{"formula": "CuRa2O3 (013)", "sg": "Immm, No. 71", "xc": "ML-r2SCAN+rVV10", "ionisation energy [eV]": 2.70}
{"formula": "Mo3Mg2Cs2O12 (001)", "sg": "P21/c, No. 14", "xc": "ML-DFT-r2SCAN", "ionisation energy [eV]": 6.56}
{"formula": "Mg4Cu7O11", "sg": "Cc", "case": "(010) surface", "xc": "ML-DFT-r2SCAN", "ionisation energy [eV]": 4.92}
{"formula": "RaAgGeAuS5 (10-10)", "sg": "P-31m, No. 162", "xc": "ML-DFT-r2SCAN", "ionisation energy [eV]": 5.07}
{"formula": "C2H8NO3P (001)", "sg": "P212121, No. 19", "xc": "ML-DFT-r2SCAN", "ionisation energy [eV]": 6.39}
{"formula": "La2GeCl2", "sg": "R-3m", "case": "(0001) surface", "xc": "ML-r2SCAN+rVV10", "ionisation energy [eV]": 4.66}
{"formula": "V2SrO6 (010)", "sg": "Pbcn, No. 60", "xc": "ML-DFT-r2SCAN", "ionisation energy [eV]": 7.49}
{"formula": "(NH4)2C8O4F4 (001)", "sg": "C2/m, No. 12", "xc": "ML-r2SCAN+rVV10", "ionisation energy [eV]": 6.41}